Estimates, from a fitted model

Columns: ML-estimated enthalpy of formation ΔH_f [eV/atom]; ML-estimated volume per atom [Å³ per atom]
UGePo2O9 -1.9, 14.76
USnO4 -2.9, 13.24
Np2S5 -1.5, 20.9
ScU2Ga2PdRu4 -0.54, 17.10
F19K2Li4PaW2 -3.2, 13.17
NpNi -0.22, 18.48
ThCl4O12 [P42/n, tetragonal] -0.62, 15.16
U2GeH4O10 -2.2, 12.77
Pu5F8 -3.5, 16.78
AmF3 -4.1, 13.19
Ba2SrUO6 [P21/c] -3.4, 17.13